Surrogate-model predictions (not simulated directly).

Q: What does ML-r²SCAN+rVV10 give for a-Ge0.6Te0.11Se0.29 (remark: a learned potential made the glass)?
A: The Young's modulus (Y) is 40 GPa.

Q: What does ML-r²SCAN+rVV10 give for a-Sn0.4In0.24Al0.2Zn0.16O1.62 (remark: a learned potential made the glass)?
A: The Young's modulus (Y) is 123 GPa.

Task: estimate the ML-r²SCAN+rVV10 result for a-Zn0.41Sn0.36Ge0.14Al0.09O1.545 (remark: a learned potential made the glass).
Answer: Young's modulus (Y) 109 GPa

Task: estimate the ML-r2SCAN result for Fe0.68B0.11P0.21 amorphous alloy (remark: a learned potential made the glass; the modulus is about 15% above a fully relaxed glass's).
Answer: Young's modulus (Y) 159 GPa

Task: estimate the ML-r2SCAN result for Co0.64Ta0.12Si0.16P0.08 amorphous alloy (remark: a learned potential made the glass; the modulus is about 15% above a fully relaxed glass's).
Answer: Young's modulus (Y) 184 GPa

Q: What does ML-r²SCAN+rVV10 give for a-TaPOxNy (Ta:P = 69:31, O:N = 84:16) (remark: a learned potential made the glass)?
A: The Young's modulus (Y) is 92 GPa.

Task: estimate the ML-r²SCAN+rVV10 result for a-SiLaBaOxNy (Si:La:Ba = 81:11:8, O:N = 65:35) (remark: a learned potential made the glass).
Answer: Young's modulus (Y) 103 GPa

Task: estimate the ML-r²SCAN+rVV10 result for a-AlSiZrOxNy (Al:Si:Zr = 88:10:2, O:N = 70:30) (remark: a learned potential made the glass).
Answer: Young's modulus (Y) 180 GPa

Task: estimate the ML-r²SCAN+rVV10 result for amorphous Si71Cu20Al9 oxynitride with 16% N (remark: a learned potential made the glass).
Answer: Young's modulus (Y) 90 GPa

Q: What does ML-r²SCAN+rVV10 give for a-Hf0.38Ta0.36Ge0.26O2.18 (remark: a learned potential made the glass)?
A: The Young's modulus (Y) is 97 GPa.

Task: estimate the ML-r²SCAN+rVV10 result for amorphous Hf86Ge14 oxide (remark: a learned potential made the glass).
Answer: Young's modulus (Y) 139 GPa

Q: What does ML-r²SCAN+rVV10 give for a-SiAlOxNy (Si:Al = 60:40, O:N = 48:52) (remark: a learned potential made the glass)?
A: The Young's modulus (Y) is 182 GPa.

Task: estimate the ML-r²SCAN+rVV10 result for amorphous Zn58Sn35In7 oxide (remark: a learned potential made the glass).
Answer: Young's modulus (Y) 111 GPa

Task: estimate the ML-r²SCAN+rVV10 result for a-Ge0.38Te0.15Se0.09S0.38 (remark: a learned potential made the glass).
Answer: Young's modulus (Y) 22 GPa

Task: estimate the ML-r²SCAN+rVV10 result for a-Si0.94O0.06 (2.321 g/cm3) (remark: a learned potential made the glass).
Answer: Young's modulus (Y) 113 GPa

Task: estimate the ML-r²SCAN+rVV10 result for a-Hf0.76Zr0.16Ca0.08O1.92 (remark: a learned potential made the glass).
Answer: Young's modulus (Y) 141 GPa

Task: estimate the ML-r2SCAN result for Mo0.49Zr0.43P0.08 amorphous alloy (remark: a learned potential made the glass; the modulus is about 15% above a fully relaxed glass's).
Answer: Young's modulus (Y) 112 GPa

Q: What does ML-r2SCAN give for Fe0.41Nb0.31Mo0.17B0.11 amorphous alloy (remark: a learned potential made the glass; the modulus is about 15% above a fully relaxed glass's)?
A: The Young's modulus (Y) is 145 GPa.

Task: estimate the ML-r²SCAN+rVV10 result for a-Ge0.12B0.09Te0.79 (remark: a learned potential made the glass).
Answer: Young's modulus (Y) 20 GPa

Q: What does ML-r²SCAN+rVV10 give for amorphous H54Mg46 oxide (remark: a learned potential made the glass)?
A: The Young's modulus (Y) is 86 GPa.

Q: What does ML-r²SCAN+rVV10 give for a-Ta0.47Si0.3La0.23O2.12 (remark: a learned potential made the glass)?
A: The Young's modulus (Y) is 77 GPa.

Task: estimate the ML-r²SCAN+rVV10 result for amorphous La91Na9 oxide (remark: a learned potential made the glass).
Answer: Young's modulus (Y) 71 GPa

Q: What does ML-r²SCAN+rVV10 give for a-In0.14Te0.41Se0.45 (remark: a learned potential made the glass)?
A: The Young's modulus (Y) is 21 GPa.

Task: estimate the ML-r²SCAN+rVV10 result for a-Bi0.09Si0.26Se0.43S0.22 (remark: a learned potential made the glass).
Answer: Young's modulus (Y) 14 GPa